A fitted model's guesses for real and hypothetical materials (not calculations):

We ran ML-r²SCAN+rVV10 on Ba2Zn3Si2Hg2S11 in R3m and found that its hole mass is 1.41 m_e.
When Al1 Bi1 O1 Se2 in P4/nmm, No. 129 is calculated with ML-HSE06 + spin-orbit coupling, the hole mass is 0.172 m_e.
When AgInTeSe in P1 is calculated with ML-r²SCAN+rVV10, the hole mass is 0.52 m_e.
When Nb4 O13 W1 in P1, No. 1 is calculated with ML-r2SCAN, the hole mass is 4.9 m_e.
We ran ML-r²SCAN+rVV10 on La1 S8 Sb3 Se2 W2 in P3m1, No. 156 and found that its hole mass is 1.13 m_e.
When Ga1 In1 Na2 S1 Se3 in P-1, No. 2 is calculated with ML-r²SCAN+rVV10, the hole mass is 1.09 m_e.
We ran ML-r²SCAN+rVV10 on Br2 Cl1 Na1 Sn1 in Cmcm, No. 63 and found that its hole mass is 1.57 m_e.
We ran ML-r2SCAN on Be2 Bi4 Ga1 In1 S11 in Cc, No. 9 and found that its hole mass is 1.64 m_e.
We ran ML-r²SCAN+U on Bi3 Ga1 Mg2 O8 in P2_1/c, No. 14 and found that its hole mass is 1.89 m_e.
We ran ML-r²SCAN+rVV10 on Bi2 Br6 Cl12 Cs6 Rb3 Sb1 in P-1, No. 2 and found that its hole mass is 5.7 m_e.
When Nb3 Nd1 O9 in P2_1/m, No. 11 is calculated with ML-r2SCAN, the hole mass is 4.0 m_e.
We ran ML-r2SCAN on Au6 Ba5 O16 Si2 Te1 in P-1, No. 2 and found that its hole mass is 2.42 m_e.
When Ba2 Fe1 S11 V3 in P-1, No. 2 is calculated with ML-r²SCAN+U, the hole mass is 4.0 m_e.
When Ag2 Hf1 O6 Te1 in P-31c, No. 163 is calculated with ML-r2SCAN, the hole mass is 3.01 m_e.
We ran an ML model of a calculation of effective masses (r²SCAN on HSE06's structure, without spin-orbit coupling) on Br4 In1 Na1 in Pnna, No. 52 and found that its mean hole mass is 4.0 mₑ.
When F6 Ge1 Sr1 in R-3, No. 148 is calculated with ML-r2SCAN, the hole mass is 16.1 m_e.
When CuCrP2S6 in C2/c is calculated with ML-r²SCAN+rVV10, the hole mass is 2.64 m_e.
When Ga2 H9 In1 O9 in C2, No. 5 is calculated with ML-r²SCAN+rVV10, the hole mass is 9.3 m_e.
We ran ML-r²SCAN+rVV10 on Sr4OBr6 in P63mc and found that its hole mass is 7.7 m_e.
We ran ML-r2SCAN on Np3 O12 Rb2 Rh1 in P-1, No. 2 and found that its hole mass is 6.0 m_e.
When Br8 Cr1 Pb2 Tl1 in P-1, No. 2 is calculated with ML-r²SCAN+U+rVV10, the hole mass is 1.75 m_e.
We ran ML-r²SCAN+rVV10 on Cl2 H14 N2 O3 Pt1 Te5 in P-1, No. 2 and found that its hole mass is 2.19 m_e.
We ran ML-r²SCAN+rVV10 on Cr1 Rb2 S4 Ta1 in Fddd, No. 70 and found that its hole mass is 4.3 m_e.
We ran ML-r2SCAN on As1 K1 O2 in Pbcm, No. 57 and found that its hole mass is 4.8 m_e.